Machine-learning estimates, not calculations

According to surrogate HSE06, Ba on Hf's site next to a vacancy of Hf in monoclinic HfO2 (P21/c) (remark: shallow levels aren't counted) has an ε(4-/6-) − Ev of 3.08 eV. At the ML-HSE06 level, the complex formed by Nb on the Si site and Sn on the Si site in quartz (silica) (P3221) (remark: shallow levels aren't counted) shows an ε(1+/0) − Ev of 4.39 eV. At the ML-HSE06 level, Mg on Al's site next to Sr on Al's site in θ-Al2O3 (C2/m) (remark: shallow levels aren't counted) shows an ε(1+/0) − Ev of 0.62 eV. At the ML-predicted HSE06 level, the complex formed by Li on the Ga site and a Cu interstitial in monoclinic gallium oxide (remark: shallow levels aren't counted) shows an ε(1+/0) − Ev of 1.13 eV.